These calculated values have been blurred a little, so none is exact

Ti on Hf's site next to a vacancy of Hf in HfO2 in Pca21 was studied in approximate HSE (remark: the host may rearrange around Ti_Hf–v_Hf(0); the host may rearrange around Ti_Hf–v_Hf(-1); Ti_Hf–v_Hf can rearrange into a lower defect), where its acceptor ionization energy (1-/0) equals 1.88 eV.